# Learned estimates of DFT results for known or invented materials

With ML-r2SCAN+rVV10 with HSE06 band edges, we obtain for monolayer ZrNCl on HfSiS (remark: this method failed a lab check) an electron barrier of 0.30 eV.
Calculations on β-Al1.5Ga0.5O3/β-Al0.75In0.5Ga0.75O3 (substrate: β-Al0.5Ga1.5O3(−201)) with an ML model of a dielectric-dependent hybrid+SOC (remark: this method failed a lab check) yield an electron barrier from the first layer into the second of -1.13 eV.
With ML-r2SCAN+rVV10 with HSE06 band edges, we obtain for a Zr2Ni(101) contact on LuNbO4(110) (remark: this method failed a lab check) an electron barrier of 0.78 eV.
With ML-r2SCAN+U, we obtain for the (100) surface of AlFeO3 in Pnma a surface energy of 1.53 J/m².